Compound	Space group	Method	Result
monoclinic V3IrO9	No. 9	ML-r²SCAN + SOC	conduction-electron spin splitting 0.9 meV
monoclinic Tm2Te3	No. 12	ML-r²SCAN+rVV10	crystallographic density Dx 7.31 g/cm^3